Estimated by a model fitted to DFT

## α-Al2O3 in R-3c, single O interstitial adjacent to W on the Al sublattice
estimated HSE06 results
remark: shallow levels aren't counted
-3/-4 thermodynamic level below the CBM: 0.23 eV

## rhombohedral LaAlO3 in R-3c, Se substituting for O as a nearest neighbour of Be at a site normally held by La
surrogate HSE06 results
remark: shallow levels aren't counted
depth of the +5/+3 level below the CBM: 4.89 eV

## wurtzite GaN in P63mc, O on N's site next to interstitial Cr
ML-estimated HSE06 results
remark: shallow levels aren't counted
transition level below conduction band (+4/+3): 3.15 eV